Properties predicted by machine learning for materials that may not exist

Formula	Symmetry	Theory	Band center of the strongest IR absorption [cm⁻¹]
Ag2BeHfSe4	I-4	ML-DFT-r2SCAN	430
MnP2S6	Fdd2	ML-r2SCAN+rVV10 and r2SCAN	556
Li2AgSb	F-43m	ML-DFT-r2SCAN	202
FrMnF3	Pm-3m	ML-r2SCAN+U and HSE06	251
SrBeGeO4	I-4	ML-DFT-r2SCAN	780
CaMn2F6	I4/mmm	ML-r2SCAN+U and HSE06	316
ordered Ba0.5Sr0.5AlF5	P3	ML-DFT-r2SCAN	591
Ca2Cu(AsO4)2	C2/m	ML-r2SCAN and HSE06	753
La4Mn3O8	P-4	ML-r2SCAN+U and PBEsol+U	259
Pb2SmCu2TaO8	P4/mmm	ML-r2SCAN and HSE06	242
ZnTlSb	Pnma	ML-DFT-r2SCAN	86
Ba2SrB8O15	P4_2nm	ML-DFT-r2SCAN	1172
MgRhTeO6	P42nm	ML-PBEsol+U	559
Bi2(TeO4)3	Cm	ML-r2SCAN+U and HSE06	534
GeP2S6	R3	ML-r2SCAN+rVV10 and r2SCAN	540
BaTiS2O	P-3	ML-r2SCAN+U+rVV10 and HSE06	451